Estimated by a model fitted to DFT

NaTaO3 (120) with a TiAl (101) overlayer was studied in estimated r2SCAN+rVV10 (remark: this method failed a lab check: a work of adhesion's change between two substrates), where its separation work equals 1.63 J/m2. Hf5Te4 (110) [I4/m] on top of MoO2 (101) [P42/mnm] was studied in estimated r2SCAN+rVV10, where its ideal work of separation (W_sep) equals 1.76 J/m2.